Estimates for ideal, clean interfaces

Task: estimate the ML-r²SCAN+rVV10 result for cubic ZrMo2 (100) on a cubic ScPt3 (100) substrate.
Answer: work of interfacial separation 5.08 J/m2

Q: What does ML-r²SCAN+rVV10 give for P63/mmc Ti(0001) on P4/mbm Hf3Ge2(100)?
A: The work of interfacial separation is 3.99 J/m2.

Q: What does ML-r²SCAN+rVV10 give for Pm-3m FeRh(110) on P21212 Pd7Se4(010)?
A: The work of interfacial separation is 2.9 J/m2.

Task: estimate the ML-r²SCAN+rVV10 result for TiSi2 (001) [Fddd] on a tetragonal AlInAs2 (001) [zincblende (100)] substrate (remark: this method failed a lab check: work of separation).
Answer: work of interfacial separation 1.32 J/m2

Q: What does ML-r²SCAN+rVV10 give for TaN (10-10) [P-6m2] on a rhombohedral GeTe (11-20) substrate (remark: this method failed a lab check: work of separation)?
A: The work of interfacial separation is 0.7 J/m2.

Task: estimate the ML-r²SCAN+rVV10 result for hexagonal NbSi2 (10-10) on an orthorhombic Sc2Te3 (001) substrate (remark: this method failed a lab check: work of separation).
Answer: work of interfacial separation 1.35 J/m2

Task: estimate the ML-r²SCAN+rVV10 result for P2/c ScTaO4(010) on I4/mmm CsAuCl3(112).
Answer: work of interfacial separation 0.36 J/m2

Q: What does ML-r²SCAN+rVV10 give for B32 LiGa (111) on a rhombohedral YOF (0001) substrate (remark: this method failed a lab check: work of separation)?
A: The work of interfacial separation is 0.52 J/m2.

Q: What does ML-r²SCAN+rVV10 give for tetragonal ZrH2 (101) on a cubic GaAs (100) substrate (remark: this method failed a lab check: work of separation)?
A: The work of interfacial separation is 1.36 J/m2.

Q: What does ML-r²SCAN+rVV10 give for tetragonal TaRu (101) on a trigonal BaMg2Sb2 (10-11) substrate (remark: this method failed a lab check: work of separation)?
A: The work of interfacial separation is 1.62 J/m2.

Q: What does ML-r²SCAN+rVV10 give for full-Heusler Co2FeAl (110) on an orthorhombic PdS2 (001) substrate (remark: this method failed a lab check: work of separation)?
A: The work of interfacial separation is 1.61 J/m2.

Q: What does ML-r²SCAN+rVV10 give for Pnma NiGe(001) on Pm-3m Ni3Si(100)?
A: The work of interfacial separation is 3.92 J/m2.

Q: What does ML-r²SCAN+rVV10 give for orthorhombic HfSi (210) on an orthorhombic GeAsSe (001) substrate (remark: this method failed a lab check: work of separation)?
A: The work of interfacial separation is 0.94 J/m2.

Q: What does ML-r²SCAN+rVV10 give for orthorhombic NiSi (001) on a rhombohedral BaTiF6 (10-10) substrate (remark: this method failed a lab check: work of separation)?
A: The work of interfacial separation is 0.43 J/m2.

Task: estimate the ML-r²SCAN+rVV10 result for I4/mmm MoSi2(101) on P4/nmm Ta2Se(001).
Answer: work of interfacial separation 0.56 J/m2

Task: estimate the ML-r²SCAN+rVV10 result for cubic ZrC (100) on a tetragonal Sn (110) substrate.
Answer: work of interfacial separation 1.48 J/m2

Task: estimate the ML-r²SCAN+rVV10 result for CsCl-type TiRe (100) on a cubic SrMg (100) substrate.
Answer: work of interfacial separation 3.18 J/m2

Task: estimate the ML-r²SCAN+rVV10 result for Pm-3m BaMoO3(100) on I4/mcm TiSb2(112).
Answer: work of interfacial separation 1.66 J/m2

Q: What does ML-r²SCAN+rVV10 give for P63/mmc Re(0001) on Im-3m Fe(110)?
A: The work of interfacial separation is 5.43 J/m2.

Task: estimate the ML-r²SCAN+rVV10 result for orthorhombic ScSi (010) on an orthorhombic CaH2 (001) substrate (remark: this method failed a lab check: work of separation).
Answer: work of interfacial separation 1.18 J/m2

Q: What does ML-r²SCAN+rVV10 give for Fdd2 Ag2O3(010) on I4/mmm CaO2(001)?
A: The work of interfacial separation is 1.33 J/m2.

Q: What does ML-r²SCAN+rVV10 give for cubic LaPb3 (110) on a wurtzite-derived Zn2PN3 (100) substrate (remark: this method failed a lab check: work of separation)?
A: The work of interfacial separation is 1.1 J/m2.

Q: What does ML-r²SCAN+rVV10 give for I4/mmm Ba3In2O6(001) on P-4m2 HgCdTe2(001) [zincblende (100)]?
A: The work of interfacial separation is 0.34 J/m2.

Task: estimate the ML-r²SCAN+rVV10 result for tetragonal Ti5Se4 (110) on an orthorhombic MoGe2 (100) substrate.
Answer: work of interfacial separation 1.21 J/m2

Q: What does ML-r²SCAN+rVV10 give for cubic ZnTe (100) on a monoclinic Ga4GeO8 (001) substrate?
A: The work of interfacial separation is 0.75 J/m2.

Q: What does ML-r²SCAN+rVV10 give for NaCl-type GdSb (100) on a tetragonal Nb5Si3 (100) substrate?
A: The work of interfacial separation is 2.56 J/m2.

Q: What does ML-r²SCAN+rVV10 give for hexagonal ZrNi3 (0001) on a rhombohedral Al2O3 (01-12) substrate (remark: this method failed a lab check: work of separation)?
A: The work of interfacial separation is 1.98 J/m2.

Task: estimate the ML-r²SCAN+rVV10 result for orthorhombic Cu3Sn (100) on a monoclinic Pt3Si (11-1) substrate.
Answer: work of interfacial separation 3.05 J/m2

Q: What does ML-r²SCAN+rVV10 give for trigonal TiSe2 (0001) on an orthorhombic TlF (100) substrate (remark: this method failed a lab check: work of separation)?
A: The work of interfacial separation is 0.31 J/m2.

Q: What does ML-r²SCAN+rVV10 give for P63/mcm Hf5Ge3(10-10) on P-4m2 CdZnTe2(100) [zincblende (110)] (remark: this method failed a lab check: work of separation)?
A: The work of interfacial separation is 1.87 J/m2.

Task: estimate the ML-r²SCAN+rVV10 result for R-3m PtCoO2(01-12) on Fm-3m ThN(111).
Answer: work of interfacial separation 4.55 J/m2

Q: What does ML-r²SCAN+rVV10 give for NaCl-type NdSb (100) on a cubic YbHg (100) substrate?
A: The work of interfacial separation is 1.41 J/m2.